Surrogate-model predictions

| formula | space group | case | functional | remark | result |
|---|---|---|---|---|---|
| beta-Si3N4 | P63/m | one Lu atom in place of a host Si atom with Hf occupying one Si site as its nearest neighbour | ML-HSE06 | shallow levels aren't counted | thermodynamic -1/-2 level above the valence band 4.99 eV |
| monoclinic HfO2 | P21/c | nearest-neighbour pair of one Ta atom in place of a host Hf atom and the Na_Hf substitutional defect | ML-estimated HSE06 | - | energy released by the reaction Na_Hf(-1) + Ta_Hf(+1) → Na_Hf–Ta_Hf(0) 0.4 eV |
| argutite (GeO2) | - | complex of a Ba_Ge substitution and a Be interstitial | ML-estimated HSE06 | shallow levels aren't counted | thermodynamic charge transition level (+2/+1) from the valence band 0.51 eV |
| zinc-blende GaAs | - | Te on As's site next to interstitial K | ML-HSE06 | shallow levels aren't counted | transition level above valence band (+2/0) 1.29 eV |
| 3C-SiC | F-43m | B on Si's site next to Ge on Si's site | ML-HSE06 | - | binding energy (positive if they attract) (B_Si(0) + Ge_Si(0) → B_Si–Ge_Si(0)) 0 eV |
| MgO | - | 0 state of interstitial Ag atoms, rock-salt | surrogate r2SCAN | - | migration barrier 0.38 eV |
| rhombohedral LaAlO3 | - | +2 state of interstitial Sr | estimated HSE06 | - | activation energy for migration 1.82 eV |
| ZrSiO4 | - | 0 state of interstitial Zn atoms, zircon-type | ML-predicted r2SCAN | - | activation energy for migration 0.34 eV |
| Sc2O3 | Ia-3 | vacancy-mediated Hf diffusion, bixbyite, on Sc's site, paired with a vacancy of Sc, charge -2 | ML-estimated HSE06 | - | diffusion barrier 3.25 eV |
| diamond | - | one Ge atom in place of a host C atom and an extra Co atom between lattice sites side by side | ML-predicted HSE06 | - | neutral complex dissociation energy 0.07 eV |
| zircon-type HfSiO4 | - | complex of gallium substituting for oxygen and strontium replacing a silicon atom | ML-HSE06 | - | binding energy (positive if they attract) (Ga_O(+3) + Sr_Si(0) → Ga_O–Sr_Si(+3)) 5.64 eV |
| β-Ga2O3 | - | Ti_Ga-C_i complex | surrogate HSE06 | - | energy lowering upon pairing, Ti_Ga(0) + C_i(0) → Ti_Ga–C_i(0) 0.34 eV |
| tetragonal SrTiO3 | - | C on O's site next to Nb on Sr's site | ML-HSE06 | - | binding energy at E_F = the conduction band's bottom 0.69 eV |
| wurtzite BeO | - | Cr_int with charge +2 | ML-predicted r2SCAN | - | energy barrier for diffusion (excluding formation) 1.64 eV |
| CdTe | - | Si atom at an interstitial site, q = +1, zinc-blende | estimated r2SCAN | - | energy barrier for diffusion (excluding formation) 0.63 eV |
| Si2N2O | Cmc21 | vacancy left by a missing O atom with the H_i defect as its nearest neighbour | ML-estimated HSE06 | shallow levels aren't counted | -1/-3 thermodynamic level (from VBM) 6.6 eV |
| α-quartz SiO2 | - | complex of a P_O substitution and substitutional Re on the Si sublattice | estimated HSE06 | shallow levels aren't counted | energy of the +3/+2 transition above the valence band top 0.78 eV |
| wurtzite GaN | P63mc | C_N substitutional defect immediately neighbouring the N_i defect | ML-HSE06 | - | binding energy for C_N(0) + N_i(+2) → C_N–N_i(+2) 3.02 eV |
| wurtzite AlN | - | complex of a molybdenum atom occupying an aluminum site and a vacant aluminum site | estimated HSE06 | shallow levels aren't counted | transition level above valence band (-1/-2) 3.3 eV |
| Hf0.5Zr0.5O2 in hafnia's polar orthorhombic form, with Hf and Zr in alternate (001) planes | - | F on the O site paired with a K_i interstitial | ML-estimated HSE06 | - | binding energy when E_F lies at the host's own trapped hole's level -0.09 eV |
| WSe2 | - | +2 state of Hf atom at an interstitial site, bulk 2H | ML-predicted HSE06 | - | kinetic barrier to long-range diffusion 1.92 eV |
| cuprite Cu2O | - | nearest-neighbor pair of substitutional Zn on the Cu sublattice and S replacing an O atom | ML-predicted HSE06 | shallow levels aren't counted | location of ε(0/-1) above the valence band edge 1.95 eV |
| α-Al2O3 | - | Fe interstitial [0] | ML-predicted HSE06 | - | migration barrier 2.1 eV |
| InGaZnO4 | P2/m | Co interstitial and interstitial O side by side, an ordered alloy | surrogate HSE06 | - | pair binding energy at total charge +2 0.31 eV |
| hexagonal La2O3 | - | Al in place of one La atom paired with Si replacing a La atom | ML-estimated HSE06 | - | binding energy of the pair in charge state +1 0.32 eV |
| cubic GaSb | - | Zn at a site normally held by Ga next to a single Ag atom replacing Ga | surrogate HSE06 | - | binding energy (positive if they attract) (Ag_Ga(0) + Zn_Ga(-1) → Ag_Ga–Zn_Ga(-1)) 0.02 eV |
| rutile SnO2 | P42/mnm | P on O's site next to Re on Sn's site | surrogate HSE06 | shallow levels aren't counted | transition level above valence band (+4/+2) 0.77 eV |
| NiSi | Pnma | W migration by the vacancy mechanism, orthorhombic, on Si's site, paired with a vacancy of Si | ML-predicted r2SCAN | - | kinetic barrier to long-range diffusion 1.91 eV |
| ZrO2 | - | Se_O with a neighbouring V_O with charge +2, monoclinic | ML-estimated r2SCAN | - | hopping barrier for long-range diffusion 2.47 eV |
| wurtzite ZnO | - | Zr substituting Zn and migrating via a Zn vacancy in the 0 charge state | ML-HSE06 | - | migration energy 1.54 eV |
| Y2O3 | Ia-3 | Nb hopping via vacancies, bixbyite, on Y's site, paired with a vacancy of Y, charge -2 | ML-estimated r2SCAN | - | activation energy for migration 3.17 eV |
| In0.5Ga0.5As, with In and Ga in alternate (001) planes (the real alloy is mostly random) | - | Ag on Ga's site next to interstitial Na | ML-estimated HSE06 | - | binding energy for all-neutral constituents 1 eV |